GaAsSb (Sb fraction 0.8125)/Al0.625Ga0.375As0.5625Sb0.4375 heterojunction, pseudomorphic on InSb(001) | ML-HSE06 + spin-orbit coupling (remark: this method failed a lab check) | electron barrier from the first layer into the second: 0.35 eV
AlAs/GaAsP (P fraction 0.4375) heterojunction, pseudomorphic on GaAs(110) | ML-HSE06 + spin-orbit coupling (remark: this method failed a lab check) | electron barrier from the first layer into the second: 0.07 eV